Estimated by a model fitted to DFT

| formula | system | functional | binding energy (positive if they attract) (Si_O(+4) + v_Zr(-4) → Si_O–v_Zr(0)) [eV] |
|---|---|---|---|
| m-ZrO2 | Si(O)–v(Zr) pair | ML-predicted HSE06 | 5.99 |